SrBeGeO4 [I-4], temperature: 300 by ML-DFT (r2SCAN) → directionally averaged lattice thermal conductivity κ_l at 300 K for a monoisotopic composition (Peierls–Boltzmann equation, r2SCAN) 5.0 W/m·K
CoMnIn₂O₆ [Pm, #6], at 300 K by ML-r2SCAN+U → k_L (no isotope scattering) 5.2 W/m·K
Na₄CaU₃N₈ [R3̄m, #166], temperature: 300 by ML-DFT (r2SCAN) → directionally averaged lattice thermal conductivity κ_l at 300 K for a monoisotopic composition (Peierls–Boltzmann equation, r2SCAN) 6.6 W/m·K
CuGaCl₄ [Pna2₁, #33], at 300 K by ML-DFT (r2SCAN) → k_L (no isotope scattering) 0.50 W/m·K
CsNa₂Sb [Pmmn, #59], at 300 K by ML-DFT (r2SCAN) → k_L (no isotope scattering) 0.78 W/m·K
In8SbAs7 [F-43m], at 300 K by ML-DFT (r2SCAN) → k_L (no isotope scattering) 16.8 W/m·K
magnesiochromite (MgCr₂O₄), at 300 K by ML-r2SCAN+U → k_L (no isotope scattering) 60 W/m·K
SrIn₂Al₂O₇ [I4/mmm, #139], at 300 K by ML-DFT (r2SCAN) → k_L (no isotope scattering) 5.5 W/m·K
Sr₉Ni₃Rh₄S₆O₁₈ [Cmc2₁, #36], at 300 K by ML-DFT (r2SCAN) → k_L (no isotope scattering) 1.10 W/m·K
Na₂Sr₂Al₄Si₂Se₉S₄ [Cccm, #66], at 300 K by ML-r2SCAN+rVV10 → k_L (no isotope scattering) 0.67 W/m·K
ZnPt₄S₅ [P4̄m2, #115], temperature: 300 by ML-DFT (r2SCAN) → directionally averaged lattice thermal conductivity κ_l at 300 K for a monoisotopic composition (Peierls–Boltzmann equation, r2SCAN) 38 W/m·K
Zn₂S₃ [P6̄m2, #187], at 300 K by ML-r2SCAN+rVV10 → k_L (no isotope scattering) 5.9 W/m·K
CsBF₄ [Pnma, #62], at 300 K by ML-DFT (r2SCAN) → k_L (no isotope scattering) 0.69 W/m·K
Mg₅Cd₈Te₂SeS₁₀ [P2₁/c, #14], at 300 K by ML-DFT (r2SCAN) → k_L (no isotope scattering) 3.3 W/m·K
CuGeTeS [Cc, #9], temperature: 300 by ML-r2SCAN+rVV10 → directionally averaged lattice thermal conductivity κ_l at 300 K for a monoisotopic composition (Peierls–Boltzmann equation, r2SCAN) 3.9 W/m·K
BeGa₂GeN₄ [P4̄2m, #111], at 300 K by ML-DFT (r2SCAN) → k_L (no isotope scattering) 93 W/m·K
K₂MgTe₂PbO₄ [Pnnm, #58] by ML-DFT (r2SCAN) → directionally averaged lattice thermal conductivity κ_l at 300 K for a monoisotopic composition (Peierls–Boltzmann equation, r2SCAN) 1.02 W/m·K
Ce₂SmMnInS₇ [P1̄, #2], at 300 K by ML-DFT (r2SCAN) → k_L (no isotope scattering) 1.29 W/m·K
Zn₄B₆O₁₂Se [P6₃mc, #186] by ML-DFT (r2SCAN) → directionally averaged lattice thermal conductivity κ_l at 300 K for a monoisotopic composition (Peierls–Boltzmann equation, r2SCAN) 11.9 W/m·K
RbCuCoO₂ [P2/c, #13], at 300 K by ML-r2SCAN+U → k_L (no isotope scattering) 2.00 W/m·K
SbO₂(OH) [Fdd2, #43], at 300 K by ML-r2SCAN+U → k_L (no isotope scattering) 12.3 W/m·K
Rb₂GdScZn₃TeO₁₀ [Cc, #9], at 300 K by ML-DFT (r2SCAN) → k_L (no isotope scattering) 2.16 W/m·K
SrCdF₄ [I4₁/a, #88], at 300 K by ML-DFT (r2SCAN) → k_L (no isotope scattering) 1.63 W/m·K
LaYSb₂Se₆ [C2, #5], temperature: 300 by ML-DFT (r2SCAN) → directionally averaged lattice thermal conductivity κ_l at 300 K for a monoisotopic composition (Peierls–Boltzmann equation, r2SCAN) 0.82 W/m·K